| compound | symmetry | system | functional | result |
|---|---|---|---|---|
| YRh5 on c-BN(110) | - | - | ML-r²SCAN | γ_int 2.94 J/m^2 |
| CrCo5 | C2/m | (1 0 -1) surface plane | ML-r²SCAN+rVV10 | WF 4.44 eV |